| Crystal | Space group | System | Functional | Remark | Ionization potential (IP) [eV] |
|---|---|---|---|---|---|
| GeHKN2 | P212121 | (010) surface, from the bulk band edges | ML-HSE06 | - | 4.25 |
| Ti2CaO4 | Pnnm | (100) surface plane, from the bulk band edges | ML-r2SCAN+U | - | 2.93 |
| Nd4N2Se2S | C2/m | (001) surface plane, from the bulk band edges | ML-HSE06 | 4f levels left out | 5.81 |
| UAgCa3Se6 | R-3c | (11-20) surface plane, from the bulk band edges | ML-r2SCAN+rVV10 | - | 4.57 |
| HfOS | P213 | (100) surface, from the bulk band edges | ML-HSE06 | - | 6.50 |
| PbO | Cmce | (001) surface plane, from the bulk band edges | ML-HSE06 | - | 5.31 |
| NbYCa2O6 | P21/c | (110) surface plane, from the bulk band edges | ML-HSE06 | - | 6.71 |
| USr2Rb3O6 | C2/m | (100) surface plane, from the bulk band edges | ML-HSE06 | - | 2.73 |
| MgBe2Te3 | Cc | (13-3) surface, from the bulk band edges | ML-HSE06 | - | 5.82 |
| InCuBaS3 | Cm | (100) surface plane, from the bulk band edges | ML-r2SCAN+rVV10 | - | 4.14 |
| Ca2SrSb2 | P21/c | (11-1) surface, from the bulk band edges | ML-HSE06 | - | 3.67 |
| Mn2CaF6 | P-31m | (11-20) surface plane, from the bulk band edges | ML-HSE06 | - | 7.01 |
| Al3LiGeSb2 | Imm2 | (110) surface plane, from the bulk band edges | ML-r2SCAN+rVV10 | - | 4.64 |
| Cu3WO5 | P21/m | (011) surface, from the bulk band edges | ML-r2SCAN+U | - | 5.59 |
| HgRbF3 | Pm-3m | (110) surface plane, from the bulk band edges | ML-r2SCAN | - | 6.63 |
| BaP7 | P21/c | (10-1) surface plane, from the bulk band edges | ML-HSE06 | - | 4.66 |